Estimates, from a fitted model

For each compound: ML-estimated Young's modulus E [GPa]; ML-estimated melting point [kelvins]; ML-estimated room-temperature thermal conductivity [W/(m K)]
TbCaSi | 94, 1800, 3.4
Ni5B3 (P63/mcm) | 262, 1400, 29
Tb2O3C2N3 (Fm-3m) | 112, 1600, 4.0
P2TeO7 (Pa-3, cubic) | 71, 950, 2.6
Cr0.5Mn0.5N0.97 (Fm-3m, cubic) | 336, 2000, 19
Al0.8Ga0.15Co6.17W0.88 | 257, 1500, 19
SmTiSi (P4/nmm, tetragonal) | 124, 2000, 8
O4Cu | 48.1, 490, 5.4
Zr2Cr4Ge5 | 200, 1600, 3.6
Al0.15Hg0.85 | 18.6, 390, 18
Nb6Fe7 | 239, 1800, 8.0
Ta2Zr3C2N3 | 429, 3000, 29
Mg3TlH27C9 | 21.4, 440, 2.4
LaZrH8N | 85, 950, 2.0
CaCrFeAs2 | 86, 1400, 3.0
Hf4NRe2 | 256, 2500, 8